Properties predicted by machine learning (not first-principles results)

| compound | symmetry | functional | electronic contribution to the dielectric constant |
|---|---|---|---|
| Ra3HfV2O9 | C2 | ML-r2SCAN+U and HSE06 | 5.0 |
| CsZr2(PO4)3 | R-3c | ML-HSE06 | 2.8 |
| Li4BaP2 | R-3m, no. 166 | ML-HSE06 | 6.8 |
| La2Zr4Te2PbO11 | I4/mmm | ML-HSE06 | 6.0 |